{"compound": "β-AlGaO3/β-Al0.75In0.5Ga0.75O3 on β-Al1.5In0.25Ga0.25O3(010)", "method": "an ML model of a dielectric-dependent hybrid+SOC", "remark": "this method failed a lab check", "VBO (β-AlGaO3 − β-Al0.75In0.5Ga0.75O3) [eV]": -0.11}
{"compound": "interface of PbHfO3 with LaYO3 on PbSn0.5Ti0.5O3(001)", "method": "an ML model of a dielectric-dependent hybrid+SOC", "remark": "this method failed a lab check", "VBO (PbHfO3 − LaYO3) [eV]": 0.71}
{"compound": "interface of β-AlxIn1−xGaO3 (x = 0.75) with β-Al0.5In0.25Ga1.25O3 on β-Ga2O3(010)", "method": "an ML model of a dielectric-dependent hybrid+SOC", "remark": "this method failed a lab check", "VBO (β-Al0.75In0.25GaO3 − β-Al0.5In0.25Ga1.25O3) [eV]": -0.08}
{"compound": "interface of β-(AlxIn1−x)2O3 (x = 0.75) with β-(AlxGa1−x)2O3 (x = 0.25) on β-Al0.75Ga1.25O3(010)", "method": "an ML model of a dielectric-dependent hybrid+SOC", "remark": "this method failed a lab check", "VBO (β-Al1.5In0.5O3 − β-Al0.5Ga1.5O3) [eV]": -0.28}
{"compound": "interface of β-AlxIn1−xGaO3 (x = 0.75) with β-AlxIn1−xGaO3 (x = 0.5) on β-Al0.75In0.25GaO3(−201)", "method": "an ML model of a dielectric-dependent hybrid+SOC", "remark": "this method failed a lab check", "VBO (β-Al0.75In0.25GaO3 − β-Al0.5In0.5GaO3) [eV]": -0.37}
{"compound": "interface of SrZrO3 with KNbO3 on BiScO3(001)", "method": "an ML model of a dielectric-dependent hybrid+SOC", "remark": "this method failed a lab check", "VBO (SrZrO3 − KNbO3) [eV]": -0.61}
{"compound": "interface of AgNbO3 with PbSnO3 on La0.5Y0.5ScO3(001)", "method": "an ML model of a dielectric-dependent hybrid+SOC", "remark": "this method failed a lab check", "VBO (AgNbO3 − PbSnO3) [eV]": 0.27}
{"compound": "interface of KTaO3 with KTaxSb1−xO3 (x = 0.75) on SrZr0.5Hf0.5O3(001)", "method": "an ML model of a dielectric-dependent hybrid+SOC", "remark": "this method failed a lab check", "VBO (KTaO3 − KTa0.75Sb0.25O3) [eV]": 0.19}
{"compound": "interface of β-Al0.25In0.25Ga1.5O3 with β-Al1.25In0.5Ga0.25O3 on β-Al0.75In0.25GaO3(001)", "method": "an ML model of a dielectric-dependent hybrid+SOC", "remark": "this method failed a lab check", "VBO (β-Al0.25In0.25Ga1.5O3 − β-Al1.25In0.5Ga0.25O3) [eV]": 0.13}
{"compound": "β-AlGaO3/β-In0.25Ga1.75O3 on β-Al1.25In0.25Ga0.5O3(010)", "method": "an ML model of a dielectric-dependent hybrid+SOC", "remark": "this method failed a lab check", "VBO (β-AlGaO3 − β-In0.25Ga1.75O3) [eV]": -0.01}
{"compound": "interface of KNbO3 with BaZrxTi1−xO3 (x = 0.25) on BaSn0.5Ti0.5O3(001)", "method": "an ML model of a dielectric-dependent hybrid+SOC", "remark": "this method failed a lab check", "VBO (KNbO3 − BaZr0.25Ti0.75O3) [eV]": 0.17}
{"compound": "interface of β-(AlxGa1−x)2O3 (x = 0.25) with β-Al1.25In0.5Ga0.25O3 on β-Al0.5In0.5GaO3(−201)", "method": "an ML model of a dielectric-dependent hybrid+SOC", "remark": "this method failed a lab check", "VBO (β-Al0.5Ga1.5O3 − β-Al1.25In0.5Ga0.25O3) [eV]": 0.05}